Wherever a method is named below, the value is a machine-learned estimate of what it would give, not a calculation or measurement. Some random noise has been added.

For La(111) on W-ended tungsten carbide-type WC(0001) with 6.8e14 F atoms per square centimetre where the two meet (remark: this method has passed no lab check, and failed one on pairs that react), the estimated r2SCAN+rVV10 work of adhesion (energy per area to part the interface into relaxed surfaces, leaving the impurity where the energy is lower) is 2.2 J/m².
Turning to the interface between La(001) and Hf-ended orthorhombic perovskite-type SrHfO3(101) containing S impurities at 9.8e14 cm⁻² (remark: not checked against measurements), the estimated r2SCAN interfacial work of separation (both surfaces relaxed, impurity retained by the one that binds it more strongly) amounts to 1.3 J/m2.
In the case of the interface between V(110) and rhombohedral perovskite-type LaAlO3(11-20) containing 8.7e14 Ti atoms per square centimetre (remark: not checked against measurements), the film-substrate work of separation (including relaxation, with the impurity remaining on the surface where it is more stable) from estimated r2SCAN is 2.2 J/m².
The predicted relaxed separation work for the NiAl(110)/rock salt-type TaN(110) interface after the addition of B impurities at 3.7e14 cm⁻² (remark: this method has passed no lab check, and failed one on pairs that react), using estimated r2SCAN+rVV10, is about 3.7 J/m².
Entry for Nb(110) on polar orthorhombic hafnia-type HfO2(210) with F impurities at 7.9e14 cm⁻² where the two meet (remark: not checked against measurements): estimated r2SCAN impurity-modified work of separation = 0.9 J/m².
Q: What is the estimated r2SCAN relaxed separation work (lower of the values for leaving the impurity on the film or on the substrate) for an overlayer of Al(111) on V-ended aluminium diboride-type VB2(0001) with 1.1e15 F atoms per square centimetre at the buried interface (remark: not checked against measurements)? A: 0.6 J/m².
Turning to an overlayer of TiN(001) on VB(111) (CrB structure) with 9.5 atoms/nm² of Cl at the buried interface (remark: this method has passed no lab check, and failed one on pairs that react), the estimated r2SCAN+rVV10 relaxed separation work amounts to about 0.9 J/m².
What does estimated r2SCAN give for the work of separation after relaxation of the Cu(111)/MnP-type NiGe(011) junction incorporating an amount of N equivalent to 0.91 ML (remark: not checked against measurements)? 0.10 J/m².
Within the estimated r2SCAN approximation, the relaxed work of separation for the Sn(100)/rhombohedral trifluoride-type AlF3(11-20) stack with H at an areal density of 2.9 nm^-2 between the layers (remark: not checked against measurements) takes the value 0.4 J/m².
Estimated r2SCAN+rVV10 predicts the relaxed work of separation (cost per unit area of detaching the film, with the impurity on the more favourable face) for Ag(111)/Hf-ended HfB2(0001) (aluminium diboride structure) with C at a dose of 1.2e15 cm^-2 between film and substrate (remark: this method has passed no lab check, and failed one on pairs that react) to be 1.8 J/m².
